Crystal  Space group  Case  Method  Remark  Result
I6Li2O18Pt  P3, #143  vanadium-on-Li substitution  ML-DD-RSH-CAM  further charges may be stable  acceptor ionization energy (−1/0) 3.77 eV
(11-20)-oriented Mg22ScTb6 surface  R3m, #160  -  ML-DFT-r2SCAN  -  work function φ 3.55 eV
AlK6Mn24Te49  Cm, #8  -  ML-r2SCAN+rVV10  -  estimated energy gap 0.00 eV
amorphous Si72In28 oxide  -  -  ML-r2SCAN+rVV10  a learned potential made the glass  Young modulus 69 GPa
(100)-oriented LiMoO4Rb surface  F-43m, #216  -  ML-r2SCAN+rVV10  -  ionization potential (IP) 6.74 eV
CeNiSn2  Cmcm  -  ML-DFT-r2SCAN  -  plasma frequency 2.87 eV
CdP4Si2Zn  I-4, #82  Li_Cd, in the growth regime where the defect forms most readily  ML-r2SCAN with HSE06 band edges  further charges may be stable  E_form (EF at midgap) 0.25 eV
RuAl(110)/ML HfS2  -  -  ML-r2SCAN+rVV10  -  Wad (unrelaxed) 1.61 J/m²
melt-quenched amorphous SrMgOx (Sr:Mg = 59:41)  -  -  ML-r2SCAN with HSE06's shift  a learned potential made the glass; this method failed a lab check  estimated Eg (Tauc) 3.94 eV
CrMn4O12Ta3  Im-3m, #229  -  ML-r2SCAN+U  -  estimated energy gap 0.70 eV
rhombohedral KYS2(10-14)/orthorhombic BaZnF4(110) interface  -  -  ML-r2SCAN+rVV10  this method failed a lab check  work of separation 1.00 J/m²
ZrTi2Ge  Cmcm  -  ML-DFT-r2SCAN  -  electron-phonon resistivity at 300 K 44.6 μΩ cm
TiTe2/ML InSe  -  -  ML-r2SCAN+rVV10 with HSE06 band edges  this method failed a lab check  Schottky barrier height for electrons 0.92 eV
amorphous Ge18Sn5Se59S18  -  -  ML-r2SCAN+rVV10  a learned potential made the glass  Young modulus 13.4 GPa
R-3c GaF3(10-14) on P63/m Nb3Se4(10-10)  -  -  ML-r2SCAN+rVV10  this method failed a lab check  work of separation 1.31 J/m²
melt-quenched amorphous Mg0.46Si0.3Ta0.13Al0.11Ox  -  -  ML-DFT-r2SCAN  a learned potential made the glass  formation energy -2.96 eV per atom
BO12S3Y  C2/c, #15  Hf_Y  ML-DD-RSH-CAM  further charges may be stable  acceptor ionization energy (−1/0) 8.83 eV
As4Cd2HgMg3Sb8Sn6  Pc, #7  -  ML-r2SCAN+rVV10  without LO-TO splitting  highest-frequency Γ mode without LO–TO splitting 266 1/cm
H7C13NO3F10  R-3m, #166  -  ML-r2SCAN+rVV10  -  G 5.9 GPa
(001)-oriented Ge2MgO7Sr2 surface  P-42_1m, #113  from the bulk band edges  ML-DFT-HSE06  -  ionization potential (IP) 4.46 eV
Nb3Fe2Si  Fd-3m  -  ML-DFT-r2SCAN  -  E_form -0.29 eV per atom
(100)-oriented Ag2SbSe3 surface  C2/m, #12  -  ML-r2SCAN+rVV10  -  E_surf 0.37 J/m²
orthorhombic Sc2Se3(001)/cubic InP(110)  -  -  ML-r2SCAN+rVV10 with HSE06 band edges  -  VBO (Sc2Se3 − InP) -0.03 eV
Cd3HgS4  I-42m, #121  -  ML-r2SCAN, quasi-harmonic to first order  -  αV/3 at 300 K (r2SCAN) 3.9 ppm/K